# Neural-network predictions for possibly hypothetical materials

MnMoSnO<sub>6</sub> (#139)
functional: ML-r2SCAN+U and HSE06
high-frequency dielectric constant ε<sub>∞</sub>: 5.63

PbLaC (P4/nmm), (102) surface
functional: ML-r2SCAN+rVV10
surface energy: 0.73 J/m2

Ra<sub>9</sub>Sr<sub>6</sub>Se<sub>5</sub>O<sub>30</sub> (#148)
functional: ML-HSEsol
high-frequency dielectric constant ε<sub>∞</sub>: 3.54

amorphous Ni0.9Ti0.1O1.1 on monolayer WSe2
functional: ML-r2SCAN with hybrid band edges
remark: a learned potential made the glass; this method failed a lab check
ΔE<sub>c</sub> (barrier for electrons): 1.10 eV

Sb(0001) on a GaPO<sub>4</sub>(01−12) substrate
functional: ML-r2SCAN+rVV10 with HSE06 band edges
electron barrier height: 2.20 eV

a-Zr-Hf-Ba-Ge-O (cation ratio Zr:Hf:Ba:Ge = 73:17:6:4)
functional: ML-r2SCAN meta-GGA
remark: a learned potential made the glass
static dielectric constant: 21.4

cobalt-tantalum-barium metallic glass (48 at.% Co, 43 at.% Ta and 9 at.% Ba)
functional: ML-r2SCAN meta-GGA
remark: a learned potential made the glass
formation energy: 0.13 eV/atom

Sr<sub>3</sub>CuO<sub>3</sub> (#2)
functional: ML-r2SCAN+U
enthalpy of formation: -2.36 eV/atom

LaRh<sub>3</sub>/F-terminated diamond(001) Schottky contact
functional: ML-r2SCAN with HSE06 band edges
remark: this method failed a lab check
electron barrier height: 0.51 eV

(0 0 1)-oriented MgPd<sub>5</sub>In<sub>2</sub> surface (#139)
functional: ML-r2SCAN meta-GGA
electron work function: 4.09 eV

SbAs2O7 (P21/c)
functional: ML-r2SCAN meta-GGA
effective mass of electrons: 0.96 m_e

LaSF(101) (P4/nmm)/CoAsS(010) (Pca2<sub>1</sub>), lattice match 3
functional: ML-r2SCAN+rVV10
remark: this method failed a lab check
ideal work of separation (W<sub>sep</sub>): 0.90 J/m2

La<sub>2</sub>NiCuBi<sub>4</sub> (#65)
functional: ML-r2SCAN+rVV10
predicted band gap: 0.00 eV

largely disordered Hf3Zr on amorphous Al2O3
functional: ML-r2SCAN meta-GGA
remark: a learned potential made the glass; this method failed a lab check
metal gate effective work function: 3.58 eV

Ac<sub>2</sub>Zn<sub>4</sub>Bi<sub>2</sub>PO<sub>9</sub> (#8), Al at the Zn position, in the growth that favours it most
functional: ML-r2SCAN with HSE06 band edges
remark: further charges may be stable
energy of defect formation with the Fermi level at the gap centre: 0.79 eV

Zn<sub>7</sub>Ge<sub>2</sub>Sb<sub>14</sub>Pt<sub>8</sub>Se (#71)
functional: ML-r2SCAN meta-GGA
predicted band gap: 0.00 eV

Fr<sub>6</sub>IBr<sub>5</sub> (#12)
functional: ML-r2SCAN+rVV10
enthalpy of formation: -1.90 eV/atom

amorphous Ti-doped Ta<sub>2</sub>O<sub>5</sub> (16 cation % Ti)
functional: ML-r2SCAN+rVV10
remark: a learned potential made the glass
modulus of elasticity in tension: 95 GPa

Ca<sub>5</sub>Ge<sub>2</sub>Po<sub>2</sub> (#142)
functional: ML-r2SCAN meta-GGA
valence-band hole effective mass: 0.79 m_e

K<sub>4</sub>TlTe<sub>8</sub>Pd<sub>3</sub>Au<sub>8</sub> (#164)
functional: ML-r2SCAN+rVV10
bare plasma frequency ω<sub>pl</sub>: 2.34 eV

PbCo<sub>4</sub>Ni<sub>3</sub> (#166)
functional: ML-r2SCAN meta-GGA
predicted band gap: 0.00 eV

CaZr2CN2 (P-3m1), (0001) surface
functional: ML-r2SCAN meta-GGA
electron work function: 2.35 eV

GaP0.6875Sb0.3125/Al0.6875Ga0.3125As on In0.625Al0.375As(001)
functional: ML-HSE06 with spin–orbit coupling
remark: this method failed a lab check
conduction band offset E<sub>c</sub>(second layer) − E<sub>c</sub>(first layer): 0.18 eV

(1 0 0)-oriented Ca<sub>3</sub>Ir<sub>2</sub>Ga<sub>2</sub> surface (#57)
functional: ML-r2SCAN meta-GGA
hydrogen adsorption energy calculated with the r²SCAN functional: -0.85 eV

(1 0 1)-oriented Zr<sub>5</sub>S<sub>2</sub> surface (#15)
functional: ML-r2SCAN meta-GGA
surface energy: 1.52 J/m2

Nb12Co2CuAg (P-6m2), (10-10) surface
functional: ML-r2SCAN meta-GGA
electron work function: 4.09 eV

LaBiTe<sub>3</sub> bilayer
functional: ML-r2SCAN+rVV10
remark: this method failed a lab check
work of adhesion (W<sub>ad</sub>): 0.282 J/m2

CaSe(100) (Fm-3m)/YPtSb(100) (F-43m) heterointerface, lattice match 2
functional: ML-r2SCAN+rVV10 with HSE06 band edges
valence band offset E<sub>v</sub>(film) − E<sub>v</sub>(substrate): -2.36 eV

Rb<sub>6</sub>Ba<sub>2</sub>U<sub>6</sub>Cr<sub>2</sub>PdS<sub>19</sub> (#166)
functional: ML-HSE06 hybrid DFT
predicted band gap: 0.75 eV

SrMo<sub>2</sub>O<sub>4</sub> (#186)
functional: ML-r2SCAN+U
valence-band hole effective mass: 4.4 m_e

AgBi(CO<sub>3</sub>)<sub>2</sub> (#160), interstitial Ag diffusion, ion charge: 3, path: the easiest
functional: ML-HSE06 on a learned potential's paths
migration barrier: 0.22 eV

InSb (Pbam), (001) surface
functional: ML-r2SCAN+rVV10
surface energy: 0.43 J/m2